Ru(0001)/FeSi-structured RhSi(001) was studied in ML-r2SCAN+rVV10, where its interfacial distance equals 1.93 Å. Tl(0001)/orthorhombic perovskite-structured LaInO3(001) was studied in ML-r2SCAN+rVV10, where its interfacial distance equals 2.35 Å. Within ML-r2SCAN+rVV10, Nb(110)/BaO-terminated cubic perovskite-structured BaZrO3(001) is found to have an interfacial distance of 2.52 Å. Al3Sc(111)/rhombohedral oxyfluoride-structured YOF(0001) was studied in ML-r2SCAN+rVV10, where its interfacial distance equals 2.18 Å. Within ML-r2SCAN+rVV10, In(101)/Pb-terminated tetragonal perovskite-structured PbTiO3(100) is found to have an interfacial distance of 2.95 Å. Pd(111)/Nb-terminated aluminium diboride-structured NbB2(0001) was studied in ML-r2SCAN+rVV10, where its interfacial distance equals 2.20 Å. CuZn(110)/ζ-Fe2N-structured W2C(101) was studied in ML-r2SCAN+rVV10, where its interfacial distance equals 1.87 Å. CoAl(110)/olivine-structured Mg2SiO4(100) was studied in ML-r2SCAN+rVV10, where its interfacial distance equals 2.16 Å. Ca(001)/Mo-terminated A15-structured Mo3Si(001) was studied in ML-r2SCAN+rVV10, where its interfacial distance equals 1.99 Å. Cu(111)/rutile-structured MgF2(101) was studied in ML-r2SCAN+rVV10, where its interfacial distance equals 2.28 Å. Ti(0001)/X1 oxyorthosilicate-structured La2SiO5(−101) was studied in ML-r2SCAN+rVV10, where its interfacial distance equals 1.28 Å. Within ML-r2SCAN+rVV10, Mo(110) on SiC(110) (zinc blende structure) is found to have an interfacial distance of 1.90 Å. RuAl(110) on OsB2(110) (ruthenium diboride structure) was studied in ML-r2SCAN+rVV10, where its interfacial distance equals 1.79 Å. Within ML-r2SCAN+rVV10, Al(001) on Bi2O3(−101) (bismite structure) is found to have an interfacial distance of 1.67 Å. Pb(111)/fluorite-structured SrF2(110) was studied in ML-r2SCAN+rVV10, where its interfacial distance equals 3.10 Å. Tl(0001) on Sr-ended SrZrO3(010) (orthorhombic perovskite structure) was studied in ML-r2SCAN+rVV10, where its interfacial distance equals 2.91 Å. Within ML-r2SCAN+rVV10, Ni(111)/monazite-structured LaPO4(001) is found to have an interfacial distance of 1.75 Å. Mg(0001)/zircon-structured ScPO4(100) was studied in ML-r2SCAN+rVV10, where its interfacial distance equals 1.95 Å. Within ML-r2SCAN+rVV10, Fe(110)/Ta-terminated CuAl2-structured Ta2B(001) is found to have an interfacial distance of 2.24 Å. Pb(001)/sinoite-structured Si2N2O(010) was studied in ML-r2SCAN+rVV10, where its interfacial distance equals 2.19 Å. Within ML-r2SCAN+rVV10, Nb(110) on CaZrO3(001) (orthorhombic perovskite structure) is found to have an interfacial distance of 1.50 Å. Ca(111) on HfGeO4(001) (scheelite structure) was studied in ML-r2SCAN+rVV10, where its interfacial distance equals 1.37 Å. Pt(001)/wolframite-structured ZnWO4(010) was studied in ML-r2SCAN+rVV10, where its interfacial distance equals 2.09 Å. Y(0001)/rock salt-structured BaO(110) was studied in ML-r2SCAN+rVV10, where its interfacial distance equals 2.05 Å. Be(0001) on VN(001) (rock salt structure) was studied in ML-r2SCAN+rVV10, where its interfacial distance equals 2.15 Å. Pt(001)/ruthenium diboride-structured OsB2(210) was studied in ML-r2SCAN+rVV10, where its interfacial distance equals 1.17 Å. Within ML-r2SCAN+rVV10, Ni(001) on WSi2(101) (molybdenum disilicide structure) is found to have an interfacial distance of 1.58 Å. K(110)/CrB-structured YSi(111) was studied in ML-r2SCAN+rVV10, where its interfacial distance equals 2.77 Å. Sr(111) on BN(0001) (layered boron nitride structure) was studied in ML-r2SCAN+rVV10, where its interfacial distance equals 3.34 Å. Ag(111)/β-NaFeO2-structured LiGaO2(010) was studied in ML-r2SCAN+rVV10, where its interfacial distance equals 2.17 Å. Within ML-r2SCAN+rVV10, Cr(110)/Ta-terminated aluminium diboride-structured TaB2(0001) is found to have an interfacial distance of 2.31 Å. V(110)/Nb-terminated 211 MAX-structured Nb2AlC(0001) was studied in ML-r2SCAN+rVV10, where its interfacial distance equals 2.38 Å.